Task: estimate the ML-r2SCAN+U result for CoPdSe2O6 (space group Cmmm).
Answer: largest magnetic moment from the spin density integrated over an atomic sphere 2.65 μ_B